Output of a DFT surrogate for real and hypothetical materials (not first-principles results):

Li4Ga2Ti5Nb4O25 in P1 by ML-HSEsol → static dielectric constant 34.3
CsK5Cd3SnPb2 in P321 by ML-r2SCAN → formation energy -0.25 eV/atom
ScTi3Pd8 in R3m by ML-r2SCAN → shear modulus 58 GPa
ScCu4In8 in I4/mmm by ML-r2SCAN → phonon-limited resistivity at 300 K 22.5 μΩ cm
melt-quenched amorphous MgO-SiO2-Sc2O3 (molar ratio 74.6:21.8:3.6) by ML-r2SCAN (remark: a learned potential made the glass) → formation energy -2.94 eV/atom
sillenite Bi12SiO20(110) with a cubic YB12(110) overlayer, coincidence cell 2 by ML-r2SCAN+rVV10 (remark: this method failed a lab check) → work of separation 2.17 J/m²
HgGe2Te3 in Immm, neutral Ge vacancy, Ge-rich by ML-r2SCAN+rVV10 → formation energy -0.09 eV
MgRhAu2 in Fm-3m, (111) surface by ML-r2SCAN → work function 4.56 eV